tetragonal Au4Pt6In18Mg15Y9 (I4/mmm, No. 139) by ML-r²SCAN → estimated band gap 0.00 eV